Estimated by a model fitted to DFT

## rhombohedral Zr3O (0001) grown on bcc Nb (110)
estimated r2SCAN+rVV10 results
work of separation: 4.31 J/m²

## Pbam Y4C5(100) on Pnma Pt3Ge2(001)
estimated r2SCAN+rVV10 results
work of separation: 2.4 J/m²

## L12 Ni3Si (110) grown on cubic Pd3Sn (111)
estimated r2SCAN+rVV10 results
work of separation: 3.56 J/m²

## antifluorite Be2C (111) grown on rhombohedral La4Ti3O12 (0001)
estimated r2SCAN+rVV10 results
work of separation: 1.68 J/m²

## cubic YSe (100) grown on cubic LaPt2 (100)
estimated r2SCAN+rVV10 results
work of separation: 2.01 J/m²

## B2 TbMg (111) grown on face-centered cubic Ni (100)
estimated r2SCAN+rVV10 results
work of separation: 3.33 J/m²

## hexagonal TiSe (10-10) grown on rhombohedral LaCuO3 (01-12)
estimated r2SCAN+rVV10 results
work of separation: 3.77 J/m²

## tetragonal NbPd3 (001) grown on orthorhombic Hf3AlN (001)
estimated r2SCAN+rVV10 results
work of separation: 4.32 J/m²

## trigonal TiTe2 (0001) grown on cubic RuAl (111)
estimated r2SCAN+rVV10 results
work of separation: 2 J/m²

## C2/c Cu6Sn5(001) on Pm-3m TbHg(100)
estimated r2SCAN+rVV10 results
work of separation: 2.71 J/m²

## Fddd TiGe2(001) on P4/mmm MnPt(110)
estimated r2SCAN+rVV10 results
work of separation: 3.2 J/m²

## Im-3m W(100) on P2/c ScTaO4(010)
estimated r2SCAN+rVV10 results
remark: this method failed a lab check: work of separation
work of separation: 2.11 J/m²

## Fd-3m ZrMo2(100) on I-42m Cu2CdGeTe4(001)
estimated r2SCAN+rVV10 results
remark: this method failed a lab check: work of separation
work of separation: 3.02 J/m²

## hexagonal Zr5Si3 (10-10) grown on tetragonal SrTiN2 (001)
estimated r2SCAN+rVV10 results
remark: this method failed a lab check: work of separation
work of separation: 1.84 J/m²

## P63/mmc Cr2AlC(0001) on Pnma Ir2Si(100)
estimated r2SCAN+rVV10 results
work of separation: 5.13 J/m²

## hexagonal Zr5Ge3 (0001) grown on cubic PbS (111)
estimated r2SCAN+rVV10 results
remark: this method failed a lab check: work of separation
work of separation: 2.35 J/m²